Throughout this document, values are a machine-learned model's estimates of what the named functional would produce, not calculations or measurements. Some random noise has been added.

We consider interstitial Cu next to interstitial Pt in diamond-cubic Ge (Fd-3m), for which the surrogate HSE06 hybrid DFT binding energy (positive if they attract) (between neutral defects) is about 1.3 eV.
The surrogate HSE06 hybrid DFT binding energy for neutral defects (energy cost of separating the pair) for the (Br$_\text{O}$–F$_\text{O}$) defect complex in cubic In$_{2}$O$_{3}$ is about 0.0 eV.
Entry for a pair made of an interstitial cobalt atom and a substitutional carbon impurity at the aluminum site (Co_i–C_Al) in 2H-aluminium nitride: surrogate HSE06 hybrid DFT binding energy of the complex (neutral defects, energy released on pairing) = 3.1 eV.
Entry for a layer of Au(111) on a substrate of Ni2Si(210) with an amount of B equivalent to 1/2 ML sandwiched between them (remark: this method has passed no lab check, and failed one on pairs that react): surrogate r²SCAN+rVV10 work of separation after relaxation = 2.4 J m⁻².
The surrogate HSE06 hybrid DFT pairing energy (neutral defects, isolated defects minus complex) for Ta at a substitutional site paired with Zr at a substitutional site (Ta_Si–Zr_Si) in elemental silicon is 2.46 eV.
The table lists the surrogate r²SCAN+rVV10 relaxed work of separation for Os(0001)/ZnO(10-10) with 13.9 F atoms per square nanometre between film and substrate (remark: this method failed a lab check: a work of adhesion's change between two substrates) as 1.0 J m⁻².
For reference, the surrogate r2SCAN meta-GGA best-site segregation energy for Se occupying one Si site at an interface site in the RhGa/SiGe(110) stack (remark: an idealized interface) is about -1.9 eV.
Surrogate r²SCAN+rVV10 predicts the work of adhesion (energy per area to part the interface into relaxed surfaces, leaving the impurity where the energy is lower) for an overlayer of Pt(111) on CaF2(111) with C impurities at 1.3e15 cm⁻² at the buried interface (remark: this method failed a lab check: a work of adhesion's change between two substrates) to be 0.2 J m⁻².
Within the surrogate r²SCAN+rVV10 approximation, the relaxed adhesion energy (work per area to split the interface, minimized over which surface keeps the impurity) for the interface between Bi(0001) and NiSi2(110) containing a sheet density of 7.3e14 H atoms per cm² (remark: this method has passed no lab check, and failed one on pairs that react) takes the value about 0.6 J m⁻².
With exchange and correlation described by surrogate r2SCAN meta-GGA, the interface segregation energy for Al on a host lattice site placed at the Ca5Ge3-on-Si(100) interface (remark: an idealized interface) is -1.10 eV.
The entry for Ir(111) deposited over Mn at 8.5 atoms per nm² on SrF2(110) (remark: this method failed a lab check: a work of adhesion's change between two substrates) records the surrogate r²SCAN+rVV10 interfacial work of separation (both surfaces relaxed, impurity retained by the one that binds it more strongly) as 1.24 J m⁻².
Note on W(110) bonded to baddeleyite-type HfO2(001) with a sheet density of 8.8e14 N atoms per cm² in between (remark: not checked against measurements): film-substrate work of separation (including relaxation, with the impurity remaining on the surface where it is more stable) with surrogate r2SCAN meta-GGA is 1.0 J m⁻².
